Machine-learning estimates, not calculations

- monoclinic HfO2, complex of a Fe_Hf substitution and zirconium in place of one hafnium atom: ML-HSE06 (remark: shallow levels aren't counted) transition level above valence band (-1/-2) 3.38 eV
- beta-Si3N4, Sn on the Si site beside a S_N substitution: ML-estimated HSE06 stabilization energy of the pair in S_N(+1) + Sn_Si(-2) → S_N–Sn_Si(-1) 2.31 eV
- 4H-SiC (P63mc), Li_i defect directly beside the B-on-C substitution: ML-estimated HSE06 (remark: shallow levels aren't counted) (+1/0) level measured from the valence band maximum 0.2 eV
- BeO, Ga interstitial, q = +1, wurtzite: estimated r2SCAN diffusion barrier 0.87 eV
- wurtzite ZnO, Li_i-Ni_i pair: ML-estimated HSE06 (remark: shallow levels aren't counted) transition level above valence band (+2/+1) 1.72 eV
- α-quartz SiO2, Li interstitial immediately neighbouring Se substituting for O: ML-HSE06 (remark: shallow levels aren't counted) transition level below conduction band (+1/-1) 1.58 eV
- GaP (F-43m), migration of interstitial silicon, zinc-blende, charge +2: estimated r2SCAN activation energy for migration 1.16 eV
- β-Ga2O3 (C2/m), first-neighbour pair formed by N occupying one O site and the Cu_Ga substitutional defect: ML-predicted HSE06 (remark: shallow levels aren't counted) energy of the +2/+1 transition above the valence band top 1.88 eV
- InGaZnO4 (P2/m), Ge_In-V_In complex, an ordered alloy: ML-predicted HSE06 (remark: shallow levels aren't counted) +2/+1 level, VBM-referenced 0.08 eV
- cubic GaAs, interstitial Be atom next to substitutional W on the Ga site: surrogate HSE06 binding energy (positive if they attract) (W_Ga(0) + Be_i(0) → W_Ga–Be_i(0)) 0.98 eV
- monoclinic ZrO2, lutetium at a zirconium site paired with an oxygen interstitial: surrogate HSE06 association energy for Lu_Zr(0) + O_i(+2) → Lu_Zr–O_i(+2) 0.7 eV
- ZrSiO4 (I41/amd), B_Zr substitutional defect and the Ni interstitial side by side: ML-predicted HSE06 (remark: shallow levels aren't counted) transition level below conduction band (+3/+2) 6.22 eV
- hexagonal La2O3 (P-3m1), Se on O's site next to interstitial H: ML-HSE06 (remark: shallow levels aren't counted) +1/-1 level relative to the VBM 3.43 eV
- bixbyite In2O3, Ca on In's site next to Ca on In's site: estimated HSE06 binding energy for Ca_In(-1) + Ca_In(-1) → Ca_In–Ca_In(-2) -0.46 eV
- cubic CaF2, carbon substituting for fluorine paired with copper replacing a calcium atom: surrogate HSE06 (remark: shallow levels aren't counted) +5/+4 charge-state transition energy above the VBM 0.96 eV
- wurtzite GaN, nearest-neighbour configuration of an interstitial Ga atom and an extra H atom between lattice sites: estimated HSE06 charge-conserving binding energy for Ga_i(+3) + H_i(+1) → Ga_i–H_i(+4) -0.98 eV